Estimates, from a fitted model

For each compound: ML-estimated highest optical phonon frequency [cm⁻¹]; ML-estimated Young's modulus [GPa]
LiO9TaTi3 890 188
Na2Ca(CS3)2 1100 27.8
K5Al3F14 650 45.2
AgCrS6Zr2 390 75
CdH2S2 2700 24.2
Ir2KRh 250 152
PdTbF6 610 48.1
Mn3Se6Si2 (P-31c) 520 48.2
KPdC2 2100 43.8
Bi2Te2O 360 49.7
FeNaSe2 270 27.5
GeLu12O20 720 193
CsS16V10 430 98
Te5Yb2Zn2 190 47.7
I2InKO7 780 42.1
N6Sn4Zn 740 241
HoZnO3 650 164
ZnCd2WO6 810 135
Hg0.32Cd0.68Te 160 38.7
Ba2Mn3Bi2O2 (I4/mmm) 350 71
Rb2SnH6 1700 19.6
BBa2HN2 2500 51
GeMgTe3 300 36.2
Cd0.994Lu0.006O 290 129